tetragonal ZrO2(001)/orthorhombic Pd2B(010) by ML-r2SCAN+rVV10 (remark: this method failed a lab check) => interfacial work of separation 1.06 J/m²
Ca8Ag4Ge3Ru3 (Pmma) by ML-r2SCAN => plasma frequency ω_p 2.31 eV
amorphous Y69Si31 oxide by ML-r2SCAN (remark: a learned potential made the glass) => estimated bandgap energy with band tails included 4.42 eV
Ho2FeRuRh4B2 (P4/mbm) by ML-r2SCAN => bulk modulus B 201 GPa